# A fitted model's guesses for known or invented materials (not calculations)

Compound  Symmetry  System  Theory  Remark  Result
HfSe4  #124  -  ML-PBEsol with spin–orbit coupling  -  bulk resistivity at room temperature 62 uOhm cm
KCr(SO4)2  P-3  -  ML-r²SCAN+U and HSE06  -  static relative permittivity 6.18
C49-TiSi2/AlN(000-1)  -  -  ML-r²SCAN with HSE06 band edges  this method failed a lab check  barrier height ΦBn 2.27 eV
Y2MoO6  #166  -  ML-PBE0  -  optical dielectric constant 4.40
titanium aluminum carbide 312 MAX phase  -  neutral aluminum-site vacancy (VAl), Al-rich  ML-r2SCAN  -  energy of formation 2.96 eV
LaPtBi  F-43m  -  ML-r²SCAN+rVV10  -  estimated band-gap energy 0.07 eV
amorphous Al36La35Mg29 oxide  -  -  ML-r2SCAN  a learned potential made the glass  static dielectric constant 15.4
ZnMnIr2Si2  #188  -  ML-r2SCAN  -  bulk modulus B0 184 GPa
Bi6FeNb3O18  #1  neutral oxygen-site vacancy (VO), O-rich  ML-r2SCAN  -  energy of formation 3.53 eV
BaErCd4  P6/mmm  (11-20) surface  ML-r2SCAN  -  surface energy per unit area 0.80 J m-2
Cu(111)/LiCl(001) stack  -  -  ML-r²SCAN+rVV10  this method failed a lab check  separation work 0.39 J m-2
a-SiNbOx (Si:Nb = 70:30)  -  -  ML-r²SCAN with HSE06's shift  a learned potential made the glass; this method failed a lab check  estimated optical band gap (Tauc) 4.84 eV
amorphous As30Sb13S57  -  -  ML-r²SCAN+rVV10  a learned potential made the glass  elastic modulus 16.3 GPa
a-SiAlTiOx (Si:Al:Ti = 63:33:4)  -  -  an ML model of a learned potential  -  density ρ 2.35 g/cm^3
ZrSiS/Bi2Te3 monolayer junction  -  -  ML-r²SCAN+rVV10  -  ideal work of separation (unrelaxed) 0.31 J m-2
P18H20N  #2  -  ML-HSE06  -  estimated band-gap energy 3.07 eV
PtSn on AlN(10-10)  -  -  ML-r²SCAN with HSE06 band edges  this method failed a lab check  barrier height ΦBn 3.15 eV
germanium monosulfide  #62  zinc substitutional on germanium (ZnGe), at the chemical potential limit most favorable to the defect  ML-r²SCAN+rVV10 with HSE06 band edges  further charges may be stable  defect formation energy E^f for a mid-gap Fermi level 0.83 eV
Fe2(SeO3)2(SeO4)  C2/c  (11-1) surface, from the bulk band edges  ML-HSE06  -  VBM depth below vacuum 7.63 eV
C20H8S2  #14  carbon on the sulfur site (CS)  ML-DD-RSH-CAM  further charges may be stable  (+1/0) CTL above the VBM 0.54 eV
Rb2CaCd2Te4  C2/m  -  ML-HSE06  -  estimated band-gap energy 2.18 eV
Ag2CuP3  #69  -  ML-r²SCAN+rVV10  -  plasma frequency 3.93 eV
amorphous SiO2–HfO2 dielectric stack incorporating a layer of Y–Ga–O with cation fractions of 75% Y and 25% Ga  -  -  ML-r2SCAN  a learned potential made the glass; this method failed a lab check; the HfO2 is largely crystalline  Vt shift -0.295 V
FeIn4  I4/m  neutral In vacancy, In-rich  ML-r2SCAN  -  energy of formation 0.35 eV
C13H10ClNO3S  #2  -  ML-r2SCAN  -  lattice contribution to the thermal conductivity at 300 K (directional average, single isotope per element, r2SCAN + BTE) 1.43 W/(m K)
BaRu2O6  P-31m  Ba migration by the interstitial mechanism, charge: 2, path: the easiest  ML-HSE06 on a learned potential's paths  -  barrier height for migration 0.74 eV
Ca3Y2Ge5  #63  neutral calcium-site vacancy (VCa), Ca-rich  ML-r2SCAN  -  energy of formation 2.15 eV
Ba2Ca2Ga2Ir  #8  -  ML-r2SCAN  -  rigidity modulus 10.1 GPa
Y5GaTi2  #71  (010) surface  ML-r2SCAN  -  workfunction 3.16 eV
Ba2AlSnSe5  #36  Sn_Al + Al_Sn antisite pair, charge: 0  ML-r²SCAN+rVV10  -  antisite pair formation energy (nearby sites) 0.60 eV
La(111) on ZrO2(101) (tetragonal zirconia structure)  -  -  ML-r²SCAN+rVV10 with HSE06 band edges  -  barrier height ΦBn 0.93 eV
amorphous Dy42Al31Si27 oxide  -  -  ML-HSE06  a learned potential made the glass  estimated electronic gap counting tail states 5.47 eV